A fitted model's guesses for real and hypothetical materials (not simulated directly).

| formula | symmetry | theory | static dielectric constant |
|---|---|---|---|
| triclinic C30H37NO6 | P1 | ML-r2SCANh | 3.62 |
| monoclinic Hf8In4B2O25 | C2 | ML-r2SCAN meta-GGA | 18.9 |
| monoclinic Cs2Hf3O6(O2) | P2_1/m | ML-r2SCAN0 | 9.4 |
| Ba2Y2S5 | Pnma | ML-r2SCANh | 13.5 |
| monoclinic Ca4Cd3Ge2Au3O14 | C2/c | ML-r2SCAN+U+rVV10, with HSE06's ε∞ | 12.8 |
| CaBeSi2Sb4 | Cm | ML-HSEsol | 18.1 |
| cubic RbCoF3 | Pm-3m | ML-r2SCAN+U and HSE06 | 6.33 |
| CuGa3Se5 | P1 | ML-r2SCAN and r2SCAN+rVV10 | 10.6 |
| triclinic LaTlBRhC2O9 | P-1 | ML-r2SCAN and HSE06 | 10.5 |
| Hg2AsCl2 | C2/m | ML-r2SCAN and r2SCAN+rVV10 | 19.9 |
| rhombohedral Au2ScInO4 | R-3m | ML-r2SCAN meta-GGA | 11.4 |
| Tm2O2(CN2) | P-3m1 | ML-r2SCAN meta-GGA | 10.6 |
| monoclinic RbScCr2O8 | C2/m | ML-r2SCAN meta-GGA | 8.7 |
| orthorhombic Al2Fe4Ge3Se8S4 | Ima2 | ML-r2SCAN and r2SCAN+rVV10 | 12.4 |
| orthorhombic CaPtPbS4 | Pbam | ML-r2SCANh | 22.3 |
| monoclinic Y2GeO5 | C2/c | ML-r2SCAN meta-GGA | 11.1 |
| hexagonal ordered In0.5GaAl0.5O3 | P6_3/mcm | ML-r2SCAN+U and HSE06 | 10.4 |
| orthorhombic RbF·H2O | Pnma | ML-r2SCAN meta-GGA | 5.80 |
| trigonal MoO3 | P31m | ML-r2SCAN meta-GGA | 16.4 |
| trigonal SrNiIO6 | P312 | ML-r2SCAN meta-GGA | 10.1 |
| triclinic Fr14RbTlPb7O16 | P-1 | ML-r2SCANh | 11.2 |
| Li3PdF7 | Cm | ML-r2SCAN meta-GGA | 5.81 |
| monoclinic BaZrSi2O7 | P2_1/c | ML-r2SCAN meta-GGA | 10.6 |
| PbV(PO4)2 | C2/m | ML-r2SCAN+U and HSE06 | 23.2 |